Machine-learning estimates, not calculations

formula, method, remark, result
Ca(111) coating on MoN(10−10), ML-estimated r2SCAN+rVV10, "this method has passed no lab check, and failed one on pairs that react", interfacial cleavage energy 2.35 J m⁻²
P63/mmc Ru(10-10) on Fd-3m LaRu2(100), ML-estimated r2SCAN+rVV10, -, work of separation (WoS) 4.21 J m⁻²
fcc Pd(111) deposited on antiperovskite Ti3InN(111), ML-estimated r2SCAN+rVV10, -, work of separation (WoS) 4.9 J m⁻²
antifluorite Rh2P(100) deposited on cubic LaZn(100), ML-estimated r2SCAN+rVV10, -, work of separation (WoS) 4.59 J m⁻²
bcc Mo(110) deposited on Td-TaIrTe4(001), ML-estimated r2SCAN+rVV10, -, work of separation (WoS) 1.62 J m⁻²
cubic Ca3SnO(110) deposited on trigonal Nd2O2Se(01-11), ML-estimated r2SCAN+rVV10, -, work of separation (WoS) 0.77 J m⁻²
L12 NbIr3(110) deposited on tetragonal MnAl(201), ML-estimated r2SCAN+rVV10, -, work of separation (WoS) 5.11 J m⁻²
orthorhombic Fe3Al2Si4(001) deposited on InSe(0001) [P6_3/mmc], ML-estimated r2SCAN+rVV10, this method failed a lab check: work of separation, work of separation (WoS) 1.09 J m⁻²
cubic AgBr(110) deposited on chalcopyrite AgGaTe2(101), ML-estimated r2SCAN+rVV10, -, work of separation (WoS) 0.49 J m⁻²
hexagonal Hf(0001) deposited on rhombohedral PdCoO2(01-15), ML-estimated r2SCAN+rVV10, -, work of separation (WoS) 4.98 J m⁻²
tetragonal Ti5Se4(100) deposited on cubic RbH(110), ML-estimated r2SCAN+rVV10, this method failed a lab check: work of separation, work of separation (WoS) 0.42 J m⁻²
Pm-3m LiTl(110) on P212121 Ag2GeO3(001), ML-estimated r2SCAN+rVV10, this method failed a lab check: work of separation, work of separation (WoS) 2.09 J m⁻²
P63/mmc Mg(10-11) on Fm-3m La(100), ML-estimated r2SCAN+rVV10, -, work of separation (WoS) 1.52 J m⁻²
Pa-3 PdAs2(110) on P42/mnm GeO2(100), ML-estimated r2SCAN+rVV10, this method failed a lab check: work of separation, work of separation (WoS) 0.55 J m⁻²
Cmcm TiSi2(001) on Pnma LaLuO3(100), ML-estimated r2SCAN+rVV10, this method failed a lab check: work of separation, work of separation (WoS) 1.65 J m⁻²
cubic LaRu2(111) deposited on hexagonal Mo2GaC(0001), ML-estimated r2SCAN+rVV10, -, work of separation (WoS) 3.44 J m⁻²
α-NdB3O6(10-1) deposited on rhombohedral NaLuS2(10-14), ML-estimated r2SCAN+rVV10, -, work of separation (WoS) 0.68 J m⁻²
P-6m2 NbN(10-10) on I4/mmm Ca2ZnN2(001), ML-estimated r2SCAN+rVV10, this method failed a lab check: work of separation, work of separation (WoS) 0.97 J m⁻²
orthorhombic Sr3As4(110) deposited on orthorhombic AgCu2PS4(010), ML-estimated r2SCAN+rVV10, -, work of separation (WoS) 0.68 J m⁻²
trigonal HfS2(0001) deposited on perovskite GdScO3(100), ML-estimated r2SCAN+rVV10, -, work of separation (WoS) 0.47 J m⁻²
monoclinic MgMoO4(110) deposited on orthorhombic BaI2(001), ML-estimated r2SCAN+rVV10, -, work of separation (WoS) 0.3 J m⁻²
hexagonal WC(10-10) deposited on hexagonal Ta4AlC3(0001), ML-estimated r2SCAN+rVV10, -, work of separation (WoS) 5.9 J m⁻²
cubic GaSb(110) deposited on orthorhombic InS(101), ML-estimated r2SCAN+rVV10, -, work of separation (WoS) 0.42 J m⁻²
tetragonal Ta2B(001) deposited on tetragonal Y2BiO2(001), ML-estimated r2SCAN+rVV10, -, work of separation (WoS) 2.79 J m⁻²